Estimates, from a fitted model

# ML-estimated static dielectric constant; ML-estimated thermal conductivity λ [W/(m K)]; ML-estimated incompressibility [GPa]; ML-estimated formation enthalpy per atom [eV/atom]; ML-estimated maximum zone-centre phonon frequency [THz]
CsTaO₃ is 130 3.24 65 -2.87 19.2
Na₁.₄₄Ag₀.₅₆MoO₄ (Fd3̄m) is 8.0 1.46 57 -1.88 26.5
Ba2HoNbTe6 is 23 0.472 40 -1.34 6.43
ErScO₃ is 23 2.78 180 -3.94 19.9
Sr2Si3O8 is 7.5 2.59 100 -3.33 32.7
Nd2MnCoO6 is 18 2.62 170 -2.81 18.8
Y₂(TeO₄)₃ is 14 4.02 120 -2.02 24.9
Rb₄CoW₄SO₁₈ is 10 1.42 52 -2.14 33.7
CeAlTaO6 is 22 3.99 170 -3.41 26.2
Rb₃Bi₂F₉ is 13 0.75 29 -2.66 13.6
Rb₃GdV₂O₈ is 11 1.75 47 -2.71 27.4
LaTbS3 is 20 1.45 78 -2.40 9.85
Be₀.₉₅Pt₀.₀₅O is 7.4 35.9 190 -2.94 29.0
Ir₀.₆₇Fe₁.₃₃O₃ is 17 8.8 210 -1.38 20.7
BNi6BrO7 is 8 4.14 140 -1.44 30.5
VTiAlO₆ is 14 3.68 120 -2.95 29.3